Ge$_2$H$_5$KN$_3$O$_3$PS$_2$ (space group #2); ML-r2SCAN+rVV10 and r2SCAN; ω$_{LO}$,max 3632 cm^-1